ML-r²SCAN+rVV10 with HSE06 band edges predicts that Pnma BaCu2Se2(001) on P21/c Bi2O3(010) has a valence-band edge of BaCu2Se2 above that of Bi2O3 of 1.64 eV. ML-r²SCAN+rVV10 with HSE06 band edges gives the cubic rubidium hexachloroplatinate (110)/indium monoselenide (0001) [P63/mmc] interface a valence-band edge of Rb2PtCl6 above that of InSe of -2.21 eV. ML-r²SCAN+rVV10 with HSE06 band edges predicts that the orthorhombic InSbS3(001)/orthorhombic dicalcium germanide (001) interface has a valence-band edge of InSbS3 above that of Ca2Ge of -1.89 eV. ML-r²SCAN+rVV10 with HSE06 band edges gives the cubic sodium bromide (110)/tetragonal copper zinc germanium selenide (101) interface a valence-band edge of NaBr above that of Cu2ZnGeSe4 of -2.53 eV.